## LiCl(100) on a ScPO4(100) substrate
ML-r2SCAN+rVV10 results
remark: this method failed a lab check
ideal work of separation (W_sep): 0.59 J/m^2

## glassy gallium tantalum oxynitride (Ga0.95Ta0.05O1.166N0.256)
ML-r2SCAN results
remark: a learned potential made the glass
ΔE_f: -1.98 eV atom⁻¹

## Zn3BeSe4 (I-42m, #121), Al_Be defect
ML-r2SCAN with HSE06 band edges results
remark: further charges may be stable
transition level ε(0/+1) measured from the VBM: 2.95 eV

## Se3BC (P63/mmc)
ML-r2SCAN results
static ε_r: 9.1

## SrO2(001) covered by Ba2In2O5(100)
ML-r2SCAN+rVV10 with HSE06 band edges results
ΔE_v (Ba2In2O5 relative to SrO2): 1.47 eV

## CuBr3 (Pnma, #62)
ML-r2SCAN results
estimated electronic band gap: 0.27 eV

## Sc2OCl2 (C2/m, #12), neutral V_O defect, under oxygen-rich conditions
ML-r2SCAN results
formation energy E_f: 6.50 eV

## Ru(0001) on NiGe(111) (MnP structure)
ML-r2SCAN+rVV10 results
remark: this method failed a lab check
separation work: 3.73 J/m^2

## glassy Te0.44Pb0.24Al0.17Bi0.15O1.6
ML-r2SCAN+rVV10 results
remark: a learned potential made the glass
Young's modulus of elasticity: 40.0 GPa

## Cu (Fm-3m), dilute Si solute
ML-r2SCAN results
enthalpy of dissolution of the solute from its elemental form: -0.22 eV

## Sr2AuP (R-3m, #166)
ML-r2SCAN and r2SCAN+rVV10 results
static ε_r: 17.0

## Sc2Mg3Zn2 (Cmmm)
ML-r2SCAN results
modulus of rigidity: 31.1 GPa

## amorphous HfSiO4 with a crystalline Ni3Al overlayer, with 4.5 O/nm² at the interface
ML-r2SCAN results
remark: a learned potential made the glass
unrelaxed work of adhesion: 1.84 J/m^2

## BaAl2O(BO3)2 (R32), Mn on Al's site, in the growth that favours it most
ML-r2SCAN with HSE06 band edges results
remark: further charges may be stable
formation energy (E_F = E_g/2): 0.79 eV

## ML BiOI contacted by Ta(110)
ML-r2SCAN+rVV10 with HSE06 band edges results
remark: this method failed a lab check
electron barrier height: -0.63 eV

## amorphous ZrO2 with a Ru3Rh overlayer, with 7 O/nm² at the interface
ML-r2SCAN results
remark: a learned potential made the glass; this method failed a lab check
metal gate effective work function: 5.56 eV